Machine-learning estimates, not calculations

Calculations on an Ag(100)/cubic GeTe(110) junction with estimated r2SCAN+rVV10 (remark: this method failed a lab check: work of separation) yield a work of separation W_sep of 1.11 J/m^2.